Estimates, from a fitted model

# ML-estimated Debye temperature [K]
Au0.98F0.02, 161
LaNZr2, 291
Be0.4Ni0.6, 547
As2Ba2Ca, 197
LaIn3Ru, 220
Nd3GaO, 260
GePd2Pt2Yb, 220
Sr2CuTe0.97W0.03O6, 388
Tm0.08Mn0.92, 410
CdH5C5Cl2OF, 204
LaSn2.22Pb0.78, 179
As2CoPb, 239
VSe1.84O0.16, 211
HgLaNaTe3, 143
Cr3Li6O26Sr6Ta5, 478
Mg2.99Y0.01Sb1.77Bi0.23 (P-3m1), 216
As12Ru4Sm, 352
Na0.6Co0.94Mn0.06O2, 380
LaPt1.3Si0.7, 205
Au5CdSn, 153
CdPd3Sb, 193
MnO6PdTe, 455
rhombohedral Dy2Ni3O2 (#166), 340
Mn2.15Ir5Si0.1B1.9, 298
CuFe2Se4, 234
K0.7Cs0.3, 63.4
tetragonal Ge2MgOs2 (#139), 294
trigonal Rb2RhS1.6Te0.4 (#164), 183
Re3Ge5.2Ga1.8, 431
CeRhIn4.6Sn0.4, 221
La3O12Sb5, 293
Co7Rh3, 432